# ML estimates (not simulated directly)

Task: estimate the ML-DFT-r2SCAN result for Ti6RhPt (Pm-3).
Answer: E_form -0.57 eV/atom

Task: estimate the ML-DFT-r2SCAN result for NaAgV2O4F4 (P2/c).
Answer: hole eff. mass 14.1 m0

Q: What does ML-DFT-HSE06 give for TaCoO5 (P4_122)?
A: The estimated bandgap is 2.01 eV.

Task: estimate the ML model of a learned potential result for amorphous SiMgTiNbON (23.7 at.% Si, 8.8 at.% Mg, 3.1 at.% Ti, 2.7 at.% Nb, 47.6 at.% O and 14.2 at.% N).
Answer: mass density (ρ) 2.88 g cm⁻³

Q: What does ML-DFT-r2SCAN give for La2Au4Al3 (Cmce)?
A: The intraband plasma frequency is 3.08 eV.

Q: What does ML-r²SCAN+U give for RaTaV2O8 (P-1)?
A: The electron effective mass is 3.7 m0.

Q: What does ML-DFT-r2SCAN give for a (100)-oriented Dy2ScAlO6 surface (P2_1/c)?
A: The specific surface energy is 1.60 J/m2.

Task: estimate the ML-r²SCAN+rVV10 result for Ag (100)/α-In2Se3 monolayer (octahedral In down).
Answer: rigid work of separation 0.91 J/m2